# Values estimated by a neural network for known or invented materials (not first-principles results)

Formula	Functional	Remark	W_sep [J/m²]
Ir(111) on BaO-ended BaSnO3(001) (cubic perovskite structure)	ML-r²SCAN+rVV10	this method failed a lab check	0.8
film of Pd(001) on Al-terminated AlB2(10−14)	ML-r²SCAN+rVV10	this method failed a lab check	4.1